Within an ML model of a learned potential, amorphous aluminum silicon lanthanum oxide (Si/(Al+Si+La) = 0.29, La/(Al+Si+La) = 0.28) is found to have a mass density ρ_m of 3.85 g/cm3.
Within an ML model of a learned potential, a-Ge-Sb-Si (18 at.% Sb and 9 at.% Si, balance Ge) is found to have a mass density ρ_m of 4.98 g/cm3.
a-S-Te-As-Sb (27 at.% Te, 26 at.% As and 10 at.% Sb, balance S) was studied in an ML model of a learned potential, where its mass density ρ_m equals 4.32 g/cm3.
a-LaSiON (26.6 at.% La, 13.1 at.% Si, 48.9 at.% O and 11.5 at.% N) was studied in an ML model of a learned potential, where its mass density ρ_m equals 5.35 g/cm3.
Within an ML model of a learned potential, amorphous Y58Si21Sc21 oxide is found to have a mass density ρ_m of 4.40 g/cm3.
Within an ML model of a learned potential, amorphous yttrium scandium germanium oxide (Sc/(Y+Sc+Ge) = 0.44, Ge/(Y+Sc+Ge) = 0.05) is found to have a mass density ρ_m of 4.46 g/cm3.
Within an ML model of a learned potential, amorphous Sb58Al35La7 oxynitride with 16% N is found to have a mass density ρ_m of 4.67 g/cm3.
a-Ge-S-Sb (33 at.% S and 12 at.% Sb, balance Ge) was studied in an ML model of a learned potential, where its mass density ρ_m equals 4.27 g/cm3.
Within an ML model of a learned potential, amorphous Ge55Te45 is found to have a mass density ρ_m of 5.32 g/cm3.
amorphous tantalum aluminum silicon oxide (Al/(Ta+Al+Si) = 0.27, Si/(Ta+Al+Si) = 0.12) was studied in an ML model of a learned potential, where its mass density ρ_m equals 5.40 g/cm3.
Within an ML model of a learned potential, amorphous As23Si13S37Te27 is found to have a mass density ρ_m of 3.56 g/cm3.
Within an ML model of a learned potential, a-Te-Si-Sb (13 at.% Si and 8 at.% Sb, balance Te) is found to have a mass density ρ_m of 5.28 g/cm3.
Within an ML model of a learned potential, amorphous silicon strontium tantalum oxide (Sr/(Si+Sr+Ta) = 0.29, Ta/(Si+Sr+Ta) = 0.15) is found to have a mass density ρ_m of 3.86 g/cm3.
amorphous Sb70Ta30 oxynitride with 40% N was studied in an ML model of a learned potential, where its mass density ρ_m equals 5.97 g/cm3.
Within an ML model of a learned potential, Bi-Ga-Mg amorphous alloy (37 at.% Ga and 18 at.% Mg, balance Bi) is found to have a mass density ρ_m of 5.29 g/cm3.
amorphous Si14Sb12S74 was studied in an ML model of a learned potential, where its mass density ρ_m equals 2.44 g/cm3.